Surrogate-model predictions for known or invented materials:

formula; symmetry; system; method; remark; E(+/0) - E_VBM [eV]
inverse spinel magnesium gallate; P4122; point defect Al_Mg; ML-r²SCAN with HSE06 band edges; further charges may be stable; 4.8